Estimates, from a fitted model

Columns: ML-estimated dielectric constant; ML-estimated ΔH_f [eV/atom]; ML-estimated thermal conductivity [W/mK]
Ba$_{3}$O$_{4}$ 20.1 -2.59 1.31
FeCo1.2Ni0.8F6 6.0 -2.38 3.16
ClBr (Cmc2$_{1}$) 4.06 -0.11 1.25
Gd(BiO$_{2}$)$_{3}$ 32.0 -1.86 1.18
LiTa$_{0.999}$Nb$_{0.001}$O$_{3}$ 44.9 -2.94 5.4
Ba$_{2}$Co$_{0.2}$Cu$_{0.8}$Ge$_{2}$O$_{7}$ 9.3 -2.34 2.57
RbP$_{4}$AuO$_{12}$ 5.2 -2.09 2.38
Ba4ZrTi3Si3O18 24.2 -3.37 1.73
Li$_{3.12}$Bi$_{0.04}$PO$_{3.96}$ 6.3 -2.67 3.46
ErBaPO 20.4 -2.47 1.89
Cu$_{3}$Bi$_{12}$Sb$_{2}$O$_{26}$ 30.9 -1.28 1.37
SrSi$_{2}$CuO$_{6}$ 7.0 -2.80 3.29
PbTi$_{0.22}$Sn$_{0.78}$O$_{3}$ 150 -1.81 1.75
Sr$_{2}$BaSi$_{2}$O$_{7}$ 10.9 -3.40 1.66
Sc$_{2}$FeSe$_{4}$ 14.3 -1.45 2.55
LiMg$_{0.95}$Zn$_{0.05}$PO$_{4}$ 7.3 -2.88 3.20
Lu$_{3}$ScS$_{6}$ (R$\bar{3}$) 14.8 -2.26 2.57
Tl$_{3}$InSe$_{3}$ (R3m) 30.4 -0.45 0.347
ZrTaAlO$_{6}$ 23.5 -3.42 4.98
CaH$_{4}$(IO)$_{2}$ 7.3 -1.34 1.26
Ba$_{2}$TaNdO$_{6}$ 38.9 -3.42 1.98
Cd0.67Mg0.33O 15.3 -1.88 6.0
Be$_{0.1}$Mg$_{0.9}$Se (Fm$\bar{3}$m) 16.9 -1.45 2.27
aluminum bismuth oxide AlBi3O6 41.5 -1.75 1.44
Eu$_{2}$Re$_{2}$O$_{7}$ (Fd$\bar{3}$m) 19.2 -2.53 4.58
Ca0.5Cu0.5Co0.92Al0.16Si1.92O6 (C2/c) 7.6 -2.64 3.32
La0.75Ce0.25CoO2.985 23.6 -2.62 3.59
Sc$_{0.3}$In$_{0.7}$N 16.0 -0.66 13.3
BiTeSbS$_{2}$ 122 -0.27 0.68
Rb1.44Mn2.14Ti5.86O16 23.8 -2.94 2.18
La$_{3}$Pr$_{4}$Ru$_{4}$NO$_{17}$ 22.5 -2.68 1.93
SrY$_{2}$Ta$_{2}$O$_{9}$ 23.9 -3.54 1.37